# Surrogate-model predictions for real and hypothetical materials (not first-principles results)

We ran ML-r2SCAN+rVV10 on two-layer GaGeTe3 (remark: this method failed a lab check) and found that its interfacial work of separation is 0.274 J m-2. We ran ML-r2SCAN+rVV10 on Y2Ti2O7(100) on SrBi2Ta2O9(100) (remark: this method failed a lab check) and found that its separation work is 1.56 J m-2. We ran ML-DD-RSH-CAM on a Ga dopant on a Be site in antifluorite Be2C (remark: further charges may be stable) and found that its (0/+) level relative to the valence band maximum is 2.05 eV. We ran ML-r2SCAN+rVV10 with HSE06 band edges on a film of trigonal SiO2(10-10) on SrBi2O4(100) and found that its VBO (SiO2 relative to SrBi2O4) is -1.97 eV. We ran ML-HSE06 with spin-orbit coupling where it matters, over all directions on tetragonal ZnBa4O5 (space group I4, no. 79) and found that its me* is 0.63 m₀. We ran ML-DFT-r2SCAN on LaGe in contact with 3C-SiC(110) and found that its interfacial energy per unit area (γ_int) is 1.86 J m-2. When C8H13NO5S (space group Cmc21) is calculated with ML-DFT-HSE06, the predicted bandgap is 5.36 eV. We ran ML-r2SCAN and r2SCAN+rVV10 on rhombohedral Bi2SSe2 (space group R-3m, no. 166) and found that its ε_inf is 15.0.